Output of a DFT surrogate (not first-principles results)

Calculations on Y$_2$Ba$_5$K$_{12}$F$_{28}$ (space group R$\bar{3}$c, #167) with ML-r2SCAN+rVV10 yield a shear modulus of elasticity of 16.7 GPa.
Calculations on the a-GeO$_2$/InGaAs$_2$ interface with ML-r2SCAN with hybrid band edges (remark: a learned potential made the glass; this method failed a lab check) yield a conduction band offset (CBO, GeO$_2$ relative to InGaAs$_2$) of 1.72 eV.
With ML-r2SCAN+rVV10, we obtain for P-3m1 MgCl2(0001) on Cmc21 Si2N2O(110) (remark: this method failed a lab check) a work per unit area to separate the interface into two free surfaces of 0.25 J/m2.
Calculations on interstitial Cu (Cu$_{i}$) diffusion in Cu$_2$MgY$_2$ (space group P4/mbm, #127) (path: the easiest) with ML-r2SCAN on a learned potential's paths yield a diffusion barrier of 0.30 eV.